# A fitted model's guesses for real and hypothetical materials

ML-DFT (r2SCAN) run on Ba2AlPN4(210) in P21/m, #11 finished: ionization energy = 2.52 eV
ML-r²SCAN+rVV10 run on RbBaBiTeO6(100) in F-43m, #216 finished: ionization energy = 4.06 eV
ML-r²SCAN+rVV10 run on KSbSe2(001) in C2/c, #15 finished: ionization energy = 4.81 eV
ML-DFT (r2SCAN) run on HgNi3O4(-111) in P-1, #2 finished: ionization energy = 4.95 eV